These notes report only estimates from a machine-learned model of what the named methods would give, not calculations or measurements. Some random noise has been added.

In the case of O occupying one P site and Ba occupying one Ga site on neighbouring sites in zinc-blende GaP, the pair dissociation energy (energy needed to split the neutral pair into isolated neutral defects) from ML-HSE06 is 3.71 eV.
In ML-r2SCAN+rVV10, the work of separation (relaxed, with the impurity staying on whichever surface gives the lower energy) associated with In(101) deposited over 4.5 atoms of Mn per square nanometre on rock salt-type HfN(001) (remark: this method has passed no lab check, and failed one on pairs that react) is 2.7 J/m2.
For the interstitial trapping energy of an extra O atom between lattice sites bound to a dopant-vacancy complex of composition Si3V in Ge (Fd-3m) (remark: all defects neutral), ML-HSE06 yields 3.0 eV.
For CuPd(110) on WO2(100) (tugarinovite structure) with F at 5.4 atoms per nm² between them (remark: not checked against measurements), the relaxed separation work at the ML-r2SCAN level of theory is about 0.1 J/m².
The entry for the first-neighbour pair formed by the Ru interstitial and a single Na atom replacing Ge in germanium records the ML-HSE06 neutral-state binding energy as about 2.4 eV.
Modelling interstitial Sc paired with interstitial H at nearest-neighbour distance in AlAs (F-43m) with ML-HSE06, one finds that the defect-pair binding energy (all species neutral, positive for attraction) is about 2.1 eV.
For the pair binding energy (energy of the isolated neutral defects minus that of the neutral pair) for the nearest-neighbour configuration of Sb substituting for Ti and the V_Ti defect in tetragonal SrTiO3, the ML-HSE06 value is 3.5 eV.
The binding energy (cost of moving the two defects far apart, all species neutral) that ML-HSE06 assigns to a complex of one Li atom in an interstitial position and substitutional Ni at nearest-neighbour separation in germanium is 1.1 eV.
If ML-r2SCAN is used for Fe at an interstitial site at the amorphous Si0.9Ge0.1O2/Si(001) interface (remark: an idealized interface; a learned potential made the glass), the resulting segregation energy (energy change on moving the dopant from inside the semiconductor to its most stable interface site) is 0.1 eV.
Result for the Ag_i defect adjacent to Ag at a site normally held by Ge in SiGe (F-43m), ML-HSE06 level, pair dissociation energy (energy needed to split the neutral pair into isolated neutral defects): about 1.5 eV.
ML-HSE06 puts the neutral binding energy (referenced to the two isolated neutral defects, positive if pairing is favoured) for F occupying one O site and Ag at a site normally held by Sn in adjacent positions in the rutile SnO2 lattice at 3.0 eV.
What does ML-HSE06 give for the pair stabilization energy (energy saved by combining two neutral defects into a neutral complex) of GaP containing Bi at a site normally held by P and H substituting for P as nearest neighbours? 0.55 eV.
With exchange and correlation described by ML-r2SCAN, the interfacial dopant segregation energy for the V3Ge (relaxed from COD 1538974)/SiGe(110) interface with Ga at a site normally held by Si (remark: an idealized interface) is about -0.4 eV.
As for the Nb(110)/rock salt-type HfN(110) junction incorporating Cr at a coverage of 1.09 ML (remark: this method has passed no lab check, and failed one on pairs that react), the work of separation (relaxed, with the impurity staying on whichever surface gives the lower energy) with ML-r2SCAN+rVV10 comes out at 4.7 J/m2.
